# Properties predicted by machine learning for possibly hypothetical materials (not simulated directly)

When Ir2Au6Ge3 (P-62m) is calculated with ML-r²SCAN, the product of resistivity and electron mean free path along the least favourable axis is 22 ×10⁻¹⁶ Ω m².